ML-r2SCAN+rVV10 gives a GdScO3 (001) (Pnma)/CsPbF3 (100) (Pm-3m) junction (remark: this method failed a lab check) a work of separation W_sep of 1.03 J/m^2.
ML-DFT-r2SCAN gives Ru with Pd in solid solution (900 K) a grain-boundary segregation free energy ΔG_seg of -0.37 eV.
ML-r2SCAN+rVV10 gives a TiAl3 (112) (I4/mmm)/Ba2ZrS4 (001) (I4/mmm) junction (remark: this method failed a lab check) a work of separation W_sep of 1.00 J/m^2.
ML-DFT-r2SCAN gives Sn8Fe3Zn6Ti4 in R3m a bulk resistivity at room temperature of 96 μΩ-cm.
ML-r2SCAN+D3 gives a-Ge25As7Te54S14 (remark: a learned potential made the glass) a predicted band gap (tail states excluded) of 1.07 eV.
ML-r2SCAN and r2SCAN+rVV10 gives BFO in P2_1/c an ε_s of 34.3.
ML-HSE06 + SOC gives an Al0.5625In0.4375As/Mg0.25Zn0.75Se heterostructure, (001) orientation, at the in-plane lattice constant of GaAs (remark: this method failed a lab check) a conduction-band offset (Zn0.75Mg0.25Se minus In0.4375Al0.5625As) of -0.12 eV.
ML-r2SCAN+rVV10 gives a-Si0.67Zr0.24B0.09O0.602N0.902 (remark: a learned potential made the glass) a density ρ of 3.48 g cm⁻³.
ML-r2SCAN+rVV10 gives In3AsSe2S in C2/c an effective mass of electrons of 0.114 m₀.
ML-DFT-r2SCAN gives a film of Os on 3C-SiC (100) an interfacial energy of 2.35 J/m^2.
ML-DFT-r2SCAN gives Ag at infinite dilution in bcc chromium metal a dissolution energy from the elemental solute of 1.91 eV.
ML-r2SCAN+rVV10 gives the AuCoCuSe3 (10-13) surface in P-3m1 an electron work function of 5.35 eV.